Surrogate-model predictions

| Formula | Space group | Case | Theory | Remark | Result |
|---|---|---|---|---|---|
| β-Ga₂O₃ | - | Mo_{Ga}–Niᵢ | estimated HSE06 | - | association energy for Mo_{Ga}[1+] + Niᵢ[1+] → (Mo_{Ga}–Niᵢ)[2+] (positive means attraction) -0.27 eV |
| AlN | - | Si_{Al}–Niᵢ | ML-HSE06 | shallow levels aren't counted | charge-state transition level (0/1−) referenced to the VBM 5.2 eV |
| 4H-SiC | P63mc | N on Si's site next to P on C's site | ML-predicted HSE06 | - | association energy for neutral defects (positive means attraction) 2.72 eV |
| zincblende ZnS | - | C_{S}–Hf_{Zn} | ML-predicted HSE06 | - | association energy for C_{S}[2−] + Hf_{Zn}[2+] → (C_{S}–Hf_{Zn})[0] (positive means attraction) 2.49 eV |